Learned estimates of DFT results for materials that may not exist:

ML-r²SCAN run on ordered Ta1.5Nb0.5C (P4/mmm, No. 123) finished: energy of formation including the spin-orbit interaction = -0.53 eV/atom